Estimated by a model fitted to DFT

At the surrogate r2SCAN level, interstitial In atoms, q = +1 in 3C-SiC shows a migration enthalpy of 2.04 eV.